Approximate values from a learned model:

Sc₆CN₂ (space group P4bm) by ML-r2SCAN meta-GGA → estimated bandgap energy 0.0 eV
AlGa₃N₄(010) [wurtzite (11-20)]/Nb₅Te₄(110) by ML-r2SCAN+rVV10 (remark: this method failed a lab check) → work of separation W_sep 0.9 J m-2
Ge₁₄Si₁₇Se₆₉ glass by ML-r2SCAN+D3 (remark: a learned potential made the glass) → ΔE_f -0.3 eV per atom
ZrSc₂Sb₃ (space group I4/mmm) by ML-r2SCAN, quasi-harmonic to first order → r2SCAN-calculated average linear thermal expansivity at T = 300 K 10 10⁻⁶/K
SnPt₂Sc (space group P6₃/mmc), (10-16) surface by ML-r2SCAN+rVV10 → E_vac − E_F 4.0 eV
(Ta₂O₅)₀.₄₃₉(HfO₂)₀.₅₆₁ glass by ML-r2SCAN meta-GGA (remark: a learned potential made the glass) → static dielectric constant ε_0 18
GaSiIr2Rh2 (space group Cm) by ML-HSE06 hybrid DFT → estimated bandgap energy 0.0 eV
NiAl on Si(001), with segregated W by ML-r2SCAN with HSE06 band edges (remark: this method failed a lab check) → φ_Bn 0.5 eV